Compound & Symmetry & System & Method & Remark & Transition level above valence band (+1/0) [eV] \\
\hline
DyBi₂O₄I & P4/mmm & Ge atom occupying a Bi lattice site & ML-DD-RSH-CAM & further charges may be stable; 4f levels left out & 1.18 \\